Learned estimates of DFT results for possibly hypothetical materials (not calculations).

- Cs2Hf2MgSe6 (space group C2/m): ML-r2SCAN+rVV10 estimated band gap 1.69 eV
- film of AlSb(110) on Mg2Sn(111): ML-r2SCAN+rVV10 (remark: this method failed a lab check) work of separation 0.71 J/m²
- Ag2AlClN2O5Zn2 (space group C2/m): ML-r²SCAN hole mass 2.20 m_e
- Ru(0001) deposited on SrO-terminated cubic perovskite-type SrTiO3(001): ML-r2SCAN+rVV10 (remark: this method failed a lab check) work of separation 0.88 J/m²
- melt-quenched amorphous Zr0.71Ba0.29O1.71: ML-r²SCAN (remark: a learned potential made the glass) static dielectric constant 19.4
- amorphous Sb22Ge21Te47S10: ML-HSE (remark: a learned potential made the glass) estimated gap without tail states 1.34 eV
- Ca2Ge5N8 (space group Cc): ML-r²SCAN mean linear thermal expansion at 300 K 4.2 ppm/K
- Mn3O10Ru2 (space group P4_2/mnm): ML-HSE estimated band gap 0.71 eV